Estimates, from a fitted model

# ML-estimated electron affinity [electron volts]; ML-estimated band gap [eV]; ML-estimated static relative permittivity
CsK3Na2Sb2: 1.5 0.86 14.3
Cu0.675Y0.0387Ga0.6063Ge0.345S2: 4.0 2.31 9.8
OH6NSnCl3: 2.8 3.80 9.7
Li2.25Na0.75GaN2 (Ia-3): 1.5 2.81 13.0
KI0.98Br0.02: 1.1 6.04 4.93
KGdSiS4: 2.8 3.72 11.0
Eu3Be4Se2S5: 3.1 2.19 10.8
CsPd: 1.5 1.75 10.9
C2Rh: 4.2 1.31 15.4
IF3: 5.2 3.13 5.3
F3N (Pnma): 2.1 9.69 3.05
Zn1.4Sn0.6N2: 4.3 1.42 12.4
Li0.95Zn0.05Ga0.22Ge1.78N3: 3.1 3.72 9.3
K3GaSb2: 1.9 0.95 11.5
CH6NSnF3: 2.4 4.84 7.1
K2RbAu3: 2.0 1.66 9.5
CH6NSiI3: 3.0 2.77 4.94
Fe4O7 (P21/c): 4.3 1.81 20.1
SbP: 4.2 0.82 34.1
RbPbCl3: 2.7 3.19 24.8
ScAlTe3PtSe: 4.5 0.62 19.9
Ca0.1Sr0.9S (Fm-3m): 1.8 4.16 9.8
TlHg2Cl7: 5.1 3.33 9.9
Sm6Re5O22: 4.2 0.66 20.4